Ag1 Ba1 La1 S1 Se2 (Cmcm) by ML-r²SCAN+SOC → VB spin-splitting coefficient α 0.000 eV Å